All results below come from a machine-learned surrogate that estimates what the named method would give; none is a calculation or measurement. Some random noise has been added.

Using ML-HSE06, we find that the incremental binding energy (separate cluster and interstitial minus the combined complex, all neutral) for the defect in Si (Fd-3m) made by adding an interstitial Ni atom to a cluster of four Be substituted next to a vacancy is 1.44 eV.
With the ML-r2SCAN+rVV10 functional, the separation energy per unit area (after relaxation, impurity kept on the side that minimizes the energy) for Fe(110)/Pd-ended delafossite-type PdCoO2(0001) with S at an areal density of 7.3 nm^-2 between film and substrate (remark: this method has passed no lab check, and failed one on pairs that react) works out to about 2.99 J/m².
For reference, the ML-HSE06 total binding energy for the dopant-decorated vacancy Bi2Se2V in Ge (remark: all defects neutral) is 7.7 eV.
Using ML-HSE06, we find that the association energy (energy released on pairing, with all species neutral) for one Ti atom in an interstitial position and In at a site normally held by Ga in adjacent positions in the GaSb (F-43m) lattice is 0.6 eV.
ML-r2SCAN bulk-to-interface transfer energy (dopant energy at the best interface site minus that in the semiconductor) for substitutional B on the Ge site at the interface of Sb (arsenic type) on Ge(001) (remark: an idealized interface): about -0.8 eV.
At the ML-HSE06 level, the association energy (energy released on pairing, with all species neutral) for the Mg-on-Al substitution paired with a single Cr interstitial at nearest-neighbour distance in Al2O3 (C2/m) is 6.5 eV.
For the Li interstitial located at the Si(001)/Nb3Rh boundary (remark: an idealized interface), ML-r2SCAN gives the energy of segregation (dopant at the optimal interface site minus dopant in the semiconductor) as about -0.75 eV.
For germanium containing interstitial Nb and Sr occupying one Ge site as nearest neighbours, ML-HSE06 gives the binding energy (drop in energy from two distant neutral defects to one neutral pair) as 2.50 eV.
The predicted segregation energy (final minus initial energy as the dopant leaves the semiconductor interior for the best interface site) for Ti at an interstitial site at the interface between BaGe and Si(001) (remark: an idealized interface), using ML-r2SCAN, is about -0.3 eV.
Next is a dopant-vacancy complex of composition Sb2V in Ge (Fd-3m) (remark: all defects neutral), where ML-HSE06 puts the overall binding energy at about 3.1 eV.
The short answer is that the ML-HSE06 pairwise binding energy for the nearest-neighbour configuration of the W-on-Mo substitution and an extra O atom on the monolayer in monolayer MoSe2 (remark: all defects neutral) is about 1.3 eV.
Next is the first-neighbour pair formed by the Zr interstitial and substitutional Se on the O site in BeO, where ML-HSE06 puts the pairing energy (isolated neutral defects minus neutral pair, positive if bound) at 0.71 eV.
Using ML-HSE06, we find that the binding energy of the added interstitial for Ge containing one Cl atom in an interstitial position attached to a cluster of two B substituted next to a vacancy (remark: all defects neutral) is about 3.9 eV.
